Estimated by a model fitted to DFT

surrogate HSE06 hybrid DFT predicts that a pair made of an antimony-on-germanium substitution and copper at an interstitial site in argutite (GeO2) (remark: shallow levels aren't counted) has an E(2+/+) - E_VBM of 3.22 eV.
ML-HSE06 hybrid DFT predicts that a vacancy of Zr next to interstitial O in HfZrO4 (Pc) (an ordered alloy) (remark: shallow levels aren't counted) has an E(0/2-) - E_VBM of 1.8 eV.
surrogate HSE06 hybrid DFT predicts that a pair made of substitutional arsenic and substitutional magnesium in c-Si (remark: shallow levels aren't counted) has an E(0/-) - E_VBM of 0.33 eV.
surrogate HSE06 hybrid DFT gives As on O's site next to interstitial vanadium (V, which isn't a vacancy) in InGaZnO4 (P2/m) (an ordered alloy) (remark: shallow levels aren't counted) an E(4+/2+) - E_VBM of 0.95 eV.
surrogate HSE06 hybrid DFT predicts that a pair made of an aluminum-on-hafnium substitution and a sodium-on-hafnium substitution in monoclinic HfO2 (remark: shallow levels aren't counted) has an E(-/2-) - E_VBM of 1.17 eV.
surrogate HSE06 hybrid DFT gives a pair made of a manganese-on-molybdenum substitution and a tellurium-on-sulfur substitution in 2H-MoS2 (remark: shallow levels aren't counted) an E(+/0) - E_VBM of 0.4 eV.
ML-HSE06 hybrid DFT predicts that a pair made of a calcium-on-silicon substitution and a hafnium-on-silicon substitution in beta-Si3N4 (remark: shallow levels aren't counted) has an E(-/2-) - E_VBM of 1.95 eV.
ML-estimated HSE06 hybrid DFT predicts that a pair made of a carbon-on-oxygen substitution and a carbon-on-oxygen substitution in A-La2O3 (remark: shallow levels aren't counted) has an E(4+/2+) - E_VBM of 2.42 eV.
ML-HSE06 hybrid DFT predicts that C on N's site next to Zn on Al's site in wurtzite AlN (P63mc) (remark: shallow levels aren't counted) has an E(0/-) - E_VBM of 1.46 eV.
ML-predicted HSE06 hybrid DFT predicts that Al on B's site next to interstitial Mn in BN (F-43m) (remark: shallow levels aren't counted) has an E(0/-) - E_VBM of 5.17 eV.
estimated HSE06 hybrid DFT predicts that a pair made of a zinc-on-indium substitution and carbon at an interstitial site in bixbyite In2O3 (remark: shallow levels aren't counted) has an E(3+/+) - E_VBM of 2.34 eV.
ML-estimated HSE06 hybrid DFT gives a pair made of hydrogen at an interstitial site and hydrogen at an interstitial site in cubic Y2O3 (Ia-3) (remark: shallow levels aren't counted) an E(2+/0) - E_VBM of 2.93 eV.
ML-predicted HSE06 hybrid DFT gives a pair made of a sodium-on-gallium substitution and a phosphorus-on-arsenic substitution in zinc-blende GaAs (F-43m) (remark: shallow levels aren't counted) an E(-/2-) - E_VBM of 0.42 eV.
ML-estimated HSE06 hybrid DFT predicts that a pair made of an aluminum-on-zirconium substitution and a phosphorus-on-zirconium substitution in monoclinic ZrO2 (P21/c) (remark: shallow levels aren't counted) has an E(0/2-) - E_VBM of 4.33 eV.
ML-predicted HSE06 hybrid DFT gives a pair made of an yttrium-on-calcium substitution and a zirconium-on-calcium substitution in cubic CaF2 (Fm-3m) (remark: shallow levels aren't counted) an E(+/0) - E_VBM of 8.61 eV.
estimated HSE06 hybrid DFT gives a vacancy of Si next to interstitial Cu in alpha-quartz SiO2 (P3221) (remark: shallow levels aren't counted) an E(-/2-) - E_VBM of 5.02 eV.
ML-HSE06 hybrid DFT predicts that C on O's site next to interstitial Na in MgO (Fm-3m) (remark: shallow levels aren't counted) has an E(5+/3+) - E_VBM of 1.33 eV.
ML-HSE06 hybrid DFT predicts that a pair made of chlorine at an interstitial site and copper at an interstitial site in hafnon (HfSiO4) (remark: shallow levels aren't counted) has an E(2+/+) - E_VBM of 2.93 eV.
estimated HSE06 hybrid DFT predicts that a pair made of a manganese-on-gallium substitution and a sulfur-on-nitrogen substitution in hexagonal GaN (remark: shallow levels aren't counted) has an E(2+/+) - E_VBM of 0.26 eV.
ML-predicted HSE06 hybrid DFT predicts that a pair made of a beryllium-on-titanium substitution and a magnesium-on-titanium substitution in rutile TiO2 (remark: shallow levels aren't counted) has an E(+/0) - E_VBM of 0.33 eV.
estimated HSE06 hybrid DFT predicts that a pair made of an arsenic-on-sulfur substitution and an oxygen-on-sulfur substitution in tungstenite (WS2) (P63/mmc) (remark: shallow levels aren't counted) has an E(0/-) - E_VBM of 0.25 eV.
ML-estimated HSE06 hybrid DFT predicts that interstitial C next to interstitial Cu in C (Fd-3m) (remark: shallow levels aren't counted) has an E(0/-) - E_VBM of 3.49 eV.
ML-HSE06 hybrid DFT predicts that a vacancy of Sc next to interstitial Fe in cubic Sc2O3 (Ia-3) (remark: shallow levels aren't counted) has an E(-/2-) - E_VBM of 3.83 eV.
estimated HSE06 hybrid DFT predicts that a pair made of a potassium-on-zinc substitution and iron at an interstitial site in B4 ZnO (remark: shallow levels aren't counted) has an E(2+/+) - E_VBM of 0.87 eV.
ML-HSE06 hybrid DFT gives a pair made of an iodine-on-phosphorus substitution and carbon at an interstitial site in cubic GaP (remark: shallow levels aren't counted) an E(2+/+) - E_VBM of 0.68 eV.
surrogate HSE06 hybrid DFT predicts that a pair made of an aluminum-on-strontium substitution and a calcium-on-titanium substitution in antiferrodistortive SrTiO3 (remark: shallow levels aren't counted) has an E(+/-) - E_VBM of 0.92 eV.
estimated HSE06 hybrid DFT predicts that a pair made of an arsenic-on-sulfur substitution and a sulfur vacancy in cubic ZnS (remark: shallow levels aren't counted) has an E(2+/+) - E_VBM of 0.23 eV.